Estimated by a model fitted to DFT

compound, theory, remark, work of separation [J/m²]
Pm-3m NbRh3(100) on R-3m Ti8C5(01-12), ML-r2SCAN+rVV10, -, 4.17
tin sesquisulfide (001)/hexaindium heptasulfide (100) junction, ML-r2SCAN+rVV10, -, 0.47
Pm (0001)/SrZn2P2 (0001) junction, ML-r2SCAN+rVV10, this method failed a lab check: work of separation, 2.19
lead (111)/ditungsten carbide (111) interface, ML-r2SCAN+rVV10, "this method has passed no lab check, and failed one on pairs that react", 2.03